Output of a DFT surrogate for possibly hypothetical materials (not simulated directly)

According to ML-HSE06 + spin-orbit coupling, the MgS/In0.5Al0.5As0.75Sb0.25 heterojunction, (001) orientation, at the in-plane lattice constant of GaAs (remark: this method failed a lab check) has a hole barrier from the first layer into the second of -2.49 eV. At the ML-r2SCAN with HSE06's shift level, Te0.82K0.14Li0.04O1.73 glass (remark: a learned potential made the glass; this method failed a lab check) shows an estimated Tauc gap of 3.54 eV. At the ML-r2SCAN+rVV10 level, cubic Laves phase YRh2(110) on a face-centered cubic Pt(111) substrate (remark: this method failed a lab check) shows a work of separation of 4.41 J/m². According to ML-r2SCAN, Si0.83Y0.17O1.915 glass (remark: a learned potential made the glass) has a formation energy of -3.05 eV/atom. According to ML-r2SCAN with HSE06 band edges, Sb on Sn's site in Be2SnSiAs4 (space group I-4) (in the growth that favours it most) (remark: further charges may be stable) has a formation energy with Fermi level in mid gap of 0.78 eV. According to ML-r2SCAN, Fe3Ag (space group Cmmm, no. 65) has a bulk modulus of 144 GPa. According to ML-r2SCAN+rVV10, the NiSn2Te2 bilayer (remark: this method failed a lab check) has a work of separation of 0.425 J/m². At the ML-r2SCAN+rVV10 level, C16H22Cl8O (space group C2) shows a hole mass of 13.2 m_e. According to ML-r2SCAN, amorphous K41Ti42Ba17 oxide (remark: a learned potential made the glass) has a static dielectric constant of 12.5. According to ML-r2SCAN+rVV10, the (010) surface plane of Ba2NbN3 (space group C2/c, no. 15) has an ionization energy of 2.28 eV. At the ML-r2SCAN level, LiAl4 (space group I4/mmm, no. 139) shows a plasma energy in r2SCAN of 7.98 eV. At the ML-r2SCAN level, glassy Fe59Nb20P21 (remark: a learned potential made the glass) shows a density of 7.38 g/cm³. At the ML-r2SCAN+rVV10 level, ScSCl (space group Pmmn, no. 59) shows a formation energy of -2.35 eV/atom. At the ML-HSE06 level, CaGa2N2 (space group P-6m2, no. 187) shows an estimated band gap of 2.04 eV. At the ML-r2SCAN level, Ba2GaO2N (space group C2/c, no. 15) shows a mean linear thermal expansion at 300 K of 12.8 ppm/K. At the ML-r2SCAN+rVV10 with HSE06 band edges level, Fm-3m SrF2(110) on Pnma SrZrO3(001) shows a valence offset (film less substrate) of -3.11 eV.